Machine-learning estimates, not calculations

- ZrRu(110) on top of ScPt(110): surrogate r²SCAN+rVV10 work of separation per unit area 3.9 J/m^2